ML-r2SCAN gives YLuNiRh (space group F-43m, no. 216) a g(E_F) of 0.579 per eV per atom. ML-r2SCAN+rVV10 predicts that Ca2TeSe (space group R-3m) has a predicted change in band gap per unit volumetric strain of 2.86 eV.